# Properties predicted by machine learning for materials that may not exist (not simulated directly)

Compound, Space group, Case, Theory, Remark, Result
rhombohedral Nb3YTe2C2, #160, -, ML-r²SCAN, -, hydrostatic bulk modulus 137 GPa
tetragonal PtCu5BaP2, #123, -, ML-r²SCAN, -, predicted band gap with spin-orbit coupling 0.00 eV
monoclinic Ti3Zr2S2, #12, -, ML-r2SCAN+rVV10, -, interband ε2 (1.5 eV) 27.7
I4/mmm In(101) on P63/mmc Ru(0001), -, -, ML-r2SCAN+rVV10, -, contact potential -1.16 eV
Y0.49Hf0.45Al0.06O1.725 glass, -, -, ML-r2SCAN+rVV10, a learned potential made the glass, mean bond length 2.194 Å
trigonal ZrHfSe, #156, -, ML-r²SCAN, -, lowest plasmon 18.6 eV
rhombohedral Sn3VSb2P6O24, #146, -, ML-r2SCAN+U, -, distance to the next valence band of its spin 0.118 eV
Y2TmZrPS6, P222, -, ML-r²SCAN, 4f levels left out, predicted gap slope with log volume 2.03 eV
orthorhombic CuRh2Zr, #59, -, ML-r²SCAN, -, interband ε2 (2 eV) 24.0
ScNi2(110) on Y2O3(110), -, -, ML-r2SCAN+rVV10 with HSE06 band edges, this method failed a lab check, hole barrier 4.45 eV
Mg3TeS2, Cc, at 300 K, ML-r²SCAN, -, four phonon percent of heat carrying phonons scattering 8.2
monoclinic W2Pr2C3, #14, -, ML-r²SCAN, -, elastic constant (C44) 81.3 GPa
MgCd7Se8, F-43m, "interstitial H, in the growth that favours it most", ML-r2SCAN+rVV10 with HSE06 band edges, further charges may be stable, formation energy with Fermi level at valence band top (charge 0) 2.39 eV
triclinic Y4Rb2Ge3SeS12, #2, -, ML-r2SCAN shifted to the HSE06 gap, -, birefringence at long wavelengths 0.092
monoclinic PbSnSrSe4, #11, "(011) facet, from the bulk band edges", ML-HSE, -, electron affinity 3.56 eV
CeZnAsN, R-3m, -, ML-r2SCAN shifted to the HSE06 gap, -, refractive index at 589 nm (across c) 4.24
tetragonal germanium diselenide, #122, C interstitial (C_i), "ML-r2SCAN+rVV10, against HSE06's band edges", -, "defect's deepest level, from the nearer band edge 0.99 eV"
tetragonal AlCu2Ca5, #140, -, ML-r²SCAN, "probably metallic, and in good metals electrons carry most of the heat", minimum lattice thermal conductivity 0.584 W/(m K)
Ta6ReAu, P4/mmm, -, ML-r²SCAN, -, interband ε2 (2 eV) 28.8
monoclinic Zn2PdYb2, #15, -, ML-r²SCAN, -, states at the Fermi level 0.81 per eV per atom
trigonal BiSb4Te7, #164, -, ML-r2SCAN+rVV10, -, Debye temperature 161 K
ZnIn2Se4(100) on a La3TaO7(001) substrate, -, -, ML-r2SCAN+rVV10 with HSE06 band edges, -, conduction offset (film less substrate) -2.40 eV
hexagonal Tl2Y5Rb2B5O17, #187, -, ML-r2SCAN + spin-orbit coupling, -, conduction spin splitting coefficient α 0.1110 eV Å
tetragonal Sn5IrSr, #123, -, ML-r²SCAN, -, universal anisotropy index 0.265
monoclinic europium(II) chloride, #14, -, ML-r2SCAN+rVV10, -, Debye temperature of the mean phonon frequency 254 K
cubic WZrCu6S8, #216, -, ML-r2SCAN+rVV10, -, predicted least direct gap 1.74 eV
triclinic SrBiO5Nb, #2, -, ML-r2SCAN shifted to the HSE06 gap, -, direct absorption at 589 nm 0.0 per μm
hexagonal WNa8O13, #176, evaluated at temperature T = 300 K, ML-r²SCAN, -, median free path (heat carriers) 13.2 nm
tetragonal Au5Co, #140, -, ML-r²SCAN, -, mean interband ε2 from 800 to 2500 nm 51.3
tetragonal NbLi7N4, #137, -, ML-r²SCAN, -, distance to the next conduction band 0.09 eV
SiO(BrO3)2, Cmc21, -, ML-r2SCAN+rVV10 and r2SCAN, -, largest longitudinal e 0.52 C/m²
tetragonal scandium(III) telluride, #129, -, ML-r²SCAN, -, permittivity at 633 nm (ε1) 12.7